Predictions of a model fitted to DFT for materials that may not exist

ML-DD-RSH-CAM run on KAgTe [P4/nmm], Ba on K's site (remark: further charges may be stable) finished: (+/0) thermodynamic transition level above the valence band edge = 2.00 eV
ML-r2SCAN run on FeSn3Sr [I4mm] (remark: without LO-TO splitting) finished: highest phonon wavenumber at q = 0 (without LO–TO splitting) = 211 cm-1
ML-DD-r2SCANH run on CdPRaS2Sm [P2_12_12] (remark: 4f levels left out) finished: predicted electronic band gap = 1.95 eV
ML-r2SCAN+rVV10 with HSE06 band edges run on Pd (111)/single-layer GaS contact (remark: this method failed a lab check) finished: Schottky barrier to the conduction band = 1.16 eV
ML-r2SCAN run on Be4C3Ge [I-4m2] finished: shear modulus = 194 GPa
ML-r2SCAN+rVV10 run on Cs2HfTe4Zn [C2/c] finished: effective hole mass = 0.96 m_e
ML-r2SCAN+rVV10 run on amorphous Sn44Si30Ti15Sr11 oxide (remark: a learned potential made the glass) finished: density ρ = 4.65 g/cm3
ML-r2SCAN run on Al7Cu3Pd16Au [P-1] finished: shear modulus = 53 GPa